At the ML-DFT-r2SCAN level, Mg2Sn2Y [C2, monoclinic] shows a λ × ρ_0 of 24 ×10⁻¹⁶ Ω m².
According to ML-DFT-r2SCAN, NiW2O6 [Fm-3m] has a λ × ρ_0 of 26 ×10⁻¹⁶ Ω m².
According to ML-DFT-r2SCAN, Pd8PtZn2 [P4_12_12, tetragonal] has a λ × ρ_0 of 14 ×10⁻¹⁶ Ω m².
According to ML-DFT-r2SCAN, La4Mg9Pd2Sc9 [P-6m2, hexagonal] has a λ × ρ_0 of 28 ×10⁻¹⁶ Ω m².
At the ML-DFT-r2SCAN level, La4AuGa12 [Im-3m] shows a λ × ρ_0 of 20 ×10⁻¹⁶ Ω m².
According to ML-DFT-r2SCAN, Cu2GaMo3Sr5Ta [I4/mcm, tetragonal] has a λ × ρ_0 of 31 ×10⁻¹⁶ Ω m².
According to ML-r2SCAN+rVV10, Al3Te4Sn2 [C2/m] has a λ × ρ_0 of 56 ×10⁻¹⁶ Ω m².
At the ML-DFT-r2SCAN level, Cu6RhZn [P-6m2, hexagonal] shows a λ × ρ_0 of 12 ×10⁻¹⁶ Ω m².
According to ML-DFT-r2SCAN, CeAlCr7Mo7C21 [Cmcm] has a λ × ρ_0 of 32 ×10⁻¹⁶ Ω m².
At the ML-DFT-r2SCAN level, PdS3SrZr [P2_1/m, monoclinic] shows a λ × ρ_0 of 318 ×10⁻¹⁶ Ω m².
According to ML-DFT-r2SCAN, CuLa3Mg2W3 [P-62m, hexagonal] has a λ × ρ_0 of 22 ×10⁻¹⁶ Ω m².
At the ML-DFT-r2SCAN level, Ca3MgZn4 [P4/mmm, tetragonal] shows a λ × ρ_0 of 12 ×10⁻¹⁶ Ω m².
According to ML-DFT-r2SCAN, Ag2CuPd8 [C2/m, monoclinic] has a λ × ρ_0 of 11 ×10⁻¹⁶ Ω m².
According to ML-DFT-r2SCAN, Ba8Ta4Sn9Ge3Ir16 [P-4m2] has a λ × ρ_0 of 38 ×10⁻¹⁶ Ω m².
At the ML-DFT-r2SCAN level, Ce2Ni2Sn [P4/mbm, tetragonal] shows a λ × ρ_0 of 21 ×10⁻¹⁶ Ω m².
According to ML-r2SCAN+rVV10, Ca6GaN2 [P-62m] has a λ × ρ_0 of 53 ×10⁻¹⁶ Ω m².
At the ML-DFT-r2SCAN level, Mn9TaTi2 [I-42m, tetragonal] shows a λ × ρ_0 of 44 ×10⁻¹⁶ Ω m².
At the ML-DFT-r2SCAN level, Ag17AuLa2MgMn [P1, triclinic] shows a λ × ρ_0 of 22 ×10⁻¹⁶ Ω m².
At the ML-DFT-r2SCAN level, Se4SrV2 [I4/mmm, tetragonal] shows a λ × ρ_0 of 92 ×10⁻¹⁶ Ω m².
At the ML-DFT-r2SCAN level, Zr6FeSr [I4/mmm] shows a λ × ρ_0 of 20 ×10⁻¹⁶ Ω m².
According to ML-DFT-r2SCAN, InSbSi2Sr [P4/nmm, tetragonal] has a λ × ρ_0 of 27 ×10⁻¹⁶ Ω m².
At the ML-DFT-r2SCAN level, LaFe4Si2 [I4/mmm] shows a λ × ρ_0 of 17 ×10⁻¹⁶ Ω m².
At the ML-DFT-r2SCAN level, CaLa4Pd4 [I4/m] shows a λ × ρ_0 of 22 ×10⁻¹⁶ Ω m².
According to ML-DFT-r2SCAN, B6LaS2 [Immm, orthorhombic] has a λ × ρ_0 of 28 ×10⁻¹⁶ Ω m².
According to ML-DFT-r2SCAN, In5Ti11 [P2/m, monoclinic] has a λ × ρ_0 of 38 ×10⁻¹⁶ Ω m².
At the ML-DFT-r2SCAN level, TaIr2Zn [Fm-3m] shows a λ × ρ_0 of 12 ×10⁻¹⁶ Ω m².
According to ML-DFT-r2SCAN, Al2Bi2Sr [P4/nmm, tetragonal] has a λ × ρ_0 of 25 ×10⁻¹⁶ Ω m².
At the ML-r2SCAN+rVV10 level, La6Zn4BiSb18 [P4/m] shows a λ × ρ_0 of 33 ×10⁻¹⁶ Ω m².
According to ML-DFT-r2SCAN, LaAg35 [P4/mmm] has a λ × ρ_0 of 15 ×10⁻¹⁶ Ω m².
According to ML-DFT-r2SCAN, Hf7Be15Co8Ru2W [P4/mmm] has a λ × ρ_0 of 24 ×10⁻¹⁶ Ω m².
According to ML-DFT-r2SCAN, CoCu3Be8 [R3m] has a λ × ρ_0 of 17 ×10⁻¹⁶ Ω m².
According to ML-DFT-r2SCAN, InMgY3 [Cmcm, orthorhombic] has a λ × ρ_0 of 38 ×10⁻¹⁶ Ω m².